The following values are all machine-learning estimates of the named functional's results, rather than calculations or measurements. Some random noise has been added.

Applied to the 1NN complex of one Cr atom in an interstitial position with the Co-on-Sn substitution in rutile SnO2, surrogate HSE06 gives the neutral binding energy (referenced to the two isolated neutral defects, positive if pairing is favoured) as 4.3 eV.
Turning to a vacant Sr site as a nearest neighbour of Br at a site normally held by O in SrTiO3 (I4/mcm), the surrogate HSE06 complex binding energy (sum of the two neutral formation energies minus that of the neutral pair) amounts to 4.3 eV.
The short answer is that the surrogate HSE06 pair stabilization energy (energy saved by combining two neutral defects into a neutral complex) for the Cu interstitial directly beside the In_Zn substitutional defect in zinc-blende ZnTe is about 0.1 eV.
For a system consisting of P at a site normally held by O and Te occupying one O site in adjacent positions in the rutile TiO2 lattice, the surrogate HSE06 binding energy (energy released when two neutral defects form a neutral pair) is 0.02 eV.
We consider a single Se atom replacing F next to the W_i defect in CaF2 (remark: all defects neutral), for which the surrogate HSE06 defect-defect binding energy is about 5.73 eV.
Surrogate HSE06 pair binding energy for a complex of one Cu atom in place of a host Ce atom and Pd occupying one Ce site at nearest-neighbour separation in CeO2 (remark: all defects neutral): -0.6 eV.
For the first-neighbour pair formed by the N-on-O substitution and an extra Cu atom between lattice sites in SrTiO3 (I4/mcm), the surrogate HSE06 pair binding energy (energy of the isolated neutral defects minus that of the neutral pair) is 2.8 eV.
The neutral complex binding energy that surrogate HSE06 assigns to rutile GeO2 with a single Ag interstitial sitting right next to a single H atom replacing O is about 3.7 eV.
Within surrogate HSE06, the defect binding energy (pair and separate parts all uncharged, positive means bound) for a complex of the N vacancy and Ag at a site normally held by N at nearest-neighbour separation in Si2N2O (Cmc21) comes to 2.1 eV.
